Calculated results with some random noise added

The Ti_Hf-N_i complex in monoclinic HfO2 (P21/c) was studied in approximate HSE06 (remark: Ti_Hf–N_i can rearrange into a lower defect), where its thermodynamic +1/-1 level above the valence band equals 2.42 eV.